Machine-learning estimates, not calculations

an Au(110)/LiRhO<sub>2</sub>(10-14) junction was studied in ML-r2SCAN+rVV10 (remark: this method failed a lab check: work of separation), where its work of separation equals 1.42 J/m².
a NiSb<sub>2</sub>(010)/tetragonal YSi<sub>2</sub>(101) junction was studied in ML-r2SCAN+rVV10, where its work of separation equals 1.6 J/m².
Within ML-r2SCAN+rVV10, an Ir<sub>2</sub>P(111)/PtSe<sub>2</sub>(0001) junction is found to have a work of separation of 1.79 J/m².
a SrNb<sub>4</sub>O<sub>6</sub>(001)/LaCuO<sub>2</sub>(01-12) junction was studied in ML-r2SCAN+rVV10 (remark: this method failed a lab check: work of separation), where its work of separation equals 1.02 J/m².
Within ML-r2SCAN+rVV10, Cmcm Pd3S(001) on I4/mcm Ir3Si(101) is found to have a work of separation of 2.75 J/m².
a NbB<sub>2</sub>(10-11)/BaGeO<sub>3</sub>(001) junction was studied in ML-r2SCAN+rVV10 (remark: this method failed a lab check: work of separation), where its work of separation equals 0.9 J/m².
Within ML-r2SCAN+rVV10, a KNbO<sub>3</sub>(100)/tetragonal ZrO<sub>2</sub>(001) junction is found to have a work of separation of 0.74 J/m².
Within ML-r2SCAN+rVV10, P42/mnm RuO2(101) on R-3m LaCuO2(11-20) (remark: this method failed a lab check: work of separation) is found to have a work of separation of 0.98 J/m².
a V(110)/tetragonal ZrO<sub>2</sub>(001) junction was studied in ML-r2SCAN+rVV10 (remark: this method failed a lab check: work of separation), where its work of separation equals 2.99 J/m².
a Ti(0001)/Nb<sub>5</sub>Si<sub>3</sub>(110) junction was studied in ML-r2SCAN+rVV10, where its work of separation equals 4.95 J/m².
Within ML-r2SCAN+rVV10, PbF<sub>2</sub>(111) with a CuZn(110) overlayer (remark: this method failed a lab check: a work of adhesion's change between two substrates) is found to have a work of separation of 0.57 J/m².
a Th(111)/Ir<sub>3</sub>Si(110) junction was studied in ML-r2SCAN+rVV10, where its work of separation equals 5.24 J/m².
Within ML-r2SCAN+rVV10, a Co<sub>2</sub>B(101)/HfTe<sub>3</sub>(001) junction is found to have a work of separation of 1.41 J/m².
Within ML-r2SCAN+rVV10, a monoclinic MoO<sub>2</sub>(10-1)/HoRh(110) junction is found to have a work of separation of 2.78 J/m².
a CuAl(001)/YMg(100) junction was studied in ML-r2SCAN+rVV10, where its work of separation equals 3.11 J/m².
Fm-3m Na2S(111) on F-43m SiGe(110) was studied in ML-r2SCAN+rVV10, where its work of separation equals 0.34 J/m².
a NbAs(001)/LiGa(110) junction was studied in ML-r2SCAN+rVV10, where its work of separation equals 2.85 J/m².
Within ML-r2SCAN+rVV10, a ZrGe<sub>2</sub>(010)/tetragonal HfO<sub>2</sub>(001) junction (remark: this method failed a lab check: work of separation) is found to have a work of separation of 1.43 J/m².
Within ML-r2SCAN+rVV10, a Pt<sub>5</sub>Se<sub>4</sub>(001)/NbTe<sub>4</sub>(110) junction is found to have a work of separation of 0.58 J/m².
Within ML-r2SCAN+rVV10, P-3m1 NiTe2(0001) on R-3m SrCN2(11-20) (remark: this method failed a lab check: work of separation) is found to have a work of separation of 0.41 J/m².
a Cu<sub>6</sub>Sn<sub>5</sub>(110)/Cu<sub>3</sub>Al(001) junction was studied in ML-r2SCAN+rVV10, where its work of separation equals 2.56 J/m².
an InP(100)/LaOCl(001) junction was studied in ML-r2SCAN+rVV10, where its work of separation equals 0.55 J/m².
P63/mmc NiAs(10-11) on I4/mmm Li2CN2(101) was studied in ML-r2SCAN+rVV10 (remark: this method failed a lab check: work of separation), where its work of separation equals 0.72 J/m².
a Fe<sub>3</sub>Al(110)/ScAlN<sub>2</sub>(110) [wurtzite (10-10)] junction was studied in ML-r2SCAN+rVV10 (remark: this method failed a lab check: work of separation), where its work of separation equals 2.3 J/m².